Surrogate-model predictions

At the ML-estimated HSE06 level, a N_i interstitial beside zirconium replacing an aluminum atom in α-Al2O3 (R-3c) shows a binding energy (positive if they attract) (Zr_Al(+1) + N_i(0) → Zr_Al–N_i(+1)) of 0.55 eV.
According to ML-estimated HSE06, an extra Li atom between lattice sites with a vacancy left by a missing O atom as its nearest neighbour in monoclinic HfO2 (P21/c) has a binding energy for all-neutral constituents of 1.35 eV.